Surrogate-model predictions

When vacancy-mediated nitrogen diffusion in ZnS (space group F-43m) (zinc-blende, on S's site, paired with a vacancy of S, charge -1) is calculated with ML-estimated r2SCAN, the migration enthalpy is 2.61 eV.

We ran ML-estimated r2SCAN on Pd(i)(+2) in bulk hexagonal BN and found that its migration barrier is 0.4 eV.

We ran surrogate r2SCAN on interstitial helium diffusion in Au (space group Fm-3m) (fcc) and found that its migration barrier is 0.17 eV.

When O(i) with charge -2 in InP (zinc-blende) is calculated with ML-predicted r2SCAN, the hopping barrier for long-range diffusion is 1.78 eV.

We ran surrogate r2SCAN on Cl atom at an interstitial site in the -1 charge state in WS2 (space group P63/mmc) (bulk 2H) and found that its migration enthalpy is 0.99 eV.

We ran estimated r2SCAN on W-site Bi with an adjacent W vacancy in W (bcc) and found that its migration barrier is 2.31 eV.

We ran ML-predicted DFT (r2SCAN) on vanadium migration by the interstitial mechanism in ZnTe (space group F-43m) (zinc-blende, charge 0) and found that its migration barrier is 0.97 eV.

We ran estimated HSE06 on Ar atom at an interstitial site in the 0 charge state in ZnO (space group P63mc) (wurtzite) and found that its energy barrier for diffusion (excluding formation) is 0.85 eV.

We ran estimated r2SCAN on Ag on interstitial sites [+2] in Ga2O3 (space group C2/m) (β-phase) and found that its migration enthalpy is 0.28 eV.

We ran ML-estimated r2SCAN on Lu on the C site paired with a C vacancy in the -2 charge state in 3C-SiC and found that its rate-limiting migration barrier is 5.02 eV.

When mobile interstitial Au with charge +1 in bulk 2H-WSe2 is calculated with surrogate r2SCAN, the hopping barrier for long-range diffusion is 0.86 eV.

When Ba migration by the vacancy mechanism in Al2O3 (space group R-3c) (corundum, on Al's site, paired with a vacancy of Al, charge -4) is calculated with ML-predicted HSE06, the kinetic barrier to long-range diffusion is 2.72 eV.

We ran ML-HSE06 on B on the Ga site paired with a Ga vacancy with charge -3 in zinc-blende GaP and found that its migration enthalpy is 2.4 eV.

When Nb atom at an interstitial site with charge +5 in SrTiO3 (space group I4/mcm) (tetragonal) is calculated with ML-r2SCAN, the migration enthalpy is 2.63 eV.

We ran ML-HSE06 on the +1 state of B interstitial in AlN (wurtzite) and found that its hopping barrier for long-range diffusion is 1.34 eV.

When the Re_Ga-V_Ga pair in charge state -3 in wurtzite GaN is calculated with ML-r2SCAN, the migration enthalpy is 2.58 eV.